Machine-learning estimates, not calculations

Within ML-estimated HSE, Be on Al's site next to interstitial F in alpha-Al2O3 (R-3c) (remark: shallow levels aren't counted) is found to have a transition level above valence band (+1/0) of 0.77 eV.
Within ML-r²SCAN, interstitial vanadium diffusion in polar orthorhombic HfO<sub>2</sub> (triply positive) is found to have a migration barrier of 2.55 eV.
Within estimated HSE, interstitial F next to interstitial vanadium (V, which isn't a vacancy) in diamond cubic Si (Fd-3m) is found to have a binding energy (positive if they attract) (F_i(+1) + vanadium_i(+1) → F_i–vanadium_i(+2)) of 0.42 eV.
A nearest-neighbor F<sub>C</sub>–Sb<sub>C</sub> pair in 4H-SiC was studied in ML-estimated HSE, where its binding energy (positive if they attract) (F_C(0) + Sb_C(+1) → F_C–Sb_C(+1)) equals 1.56 eV.